Crystal & Space group & System & Functional & Remark & Result \\
\hline
cubic Laves phase HoIr$_2$ & - & - & ML-DFT-r2SCAN & - & ε$_2$ at 2 eV excluding the intraband (Drude) term 37.8 \\
W-Ru-Ga compound WRu$_3$Ga$_2$ & P4/mmm, tetragonal & - & ML-DFT-r2SCAN & probably metallic, and in good metals electrons carry most of the heat & lower limit of lattice thermal conductivity 1.11 W m⁻¹ K⁻¹ \\
barium phosphide (Ba$_3$P$_4$) & Fdd2, orthorhombic & neutral phosphorus-site vacancy (VP), P-rich chemical potentials & ML-r2SCAN+rVV10 & - & change in total magnetization 1.01 μ_B \\
interface of Al$_{0.375}$Ga$_{0.625}$As$_{0.6875}$P$_{0.3125}$ with In$_{0.125}$Ga$_{0.875}$As$_{0.875}$P$_{0.125}$ on In$_{0.4375}$Ga$_{0.5625}$As(110) & - & - & ML-HSE06 with spin–orbit coupling & - & predicted bandgap of Al$_{0.375}$Ga$_{0.625}$As$_{0.6875}$P$_{0.3125}$ 1.25 eV \\